Estimates, from a fitted model

Columns: ML-estimated band gap [electron-volts]; ML-estimated electronic dielectric constant; ML-estimated highest phonon frequency [cm-1]; ML-estimated volume per atom [Å³ per atom]; ML-estimated Youngs modulus [gigapascals]
V4InSe8 0.18 13.7 318 20.5 84
H6KLiO6Te 4.72 2.79 2502 10.84 35.3
Ge0.98Ti0.02O2 4.66 3.36 930 11.73 154
C3I6O6P4 2.91 3.85 1553 26.0 18.1
La1.5Gd0.5Ga0.33SbS5 1.88 7.9 364 23.7 68
Te6PtCl6 1.29 7.9 280 29.5 25.5
CuGaLa3S7 2.46 6.0 412 22.6 81
Li0.96Sc0.04B6Si 2.14 8.0 980 8.96 320
Be2Gd2O7Ti 4.22 4.15 924 11.12 214
Ca2O14P3Tb3 (R-3m) 6.94 3.21 1072 12.24 142
Ti0.89V0.11O2 2.70 6.1 844 10.70 229
GaSe3Bi 1.26 9.8 262 27.2 40.8
CuHg3I4P3 1.49 7.9 404 29.8 28.6
La8Sc2S15 2.05 6.9 347 23.9 85
Ba5Co4Ho8O21 2.33 4.15 705 14.08 162
GaHg2KSe4 1.94 6.4 276 28.0 33.5